formula & theory & remark & E$_{form}$ [eV atom⁻¹] \\
\hline
amorphous Hf81Si19 oxynitride with 50% N & ML-r2SCAN+rVV10 & a learned potential made the glass & -2.55 \\
glassy Si–Zr–O (21.7 at.% Si, 11.7 at.% Zr and 66.7 at.% O) & ML-r2SCAN+rVV10 & a learned potential made the glass & -3.17 \\
glassy Si–Al–Te–O (22.3 at.% Si, 9.1 at.% Al, 3.5 at.% Te and 65.2 at.% O) & ML-r2SCAN+rVV10 & a learned potential made the glass & -2.83 \\
amorphous Hf63Zr32Si5 oxynitride with 52% N & ML-r2SCAN+rVV10 & a learned potential made the glass & -2.60 \\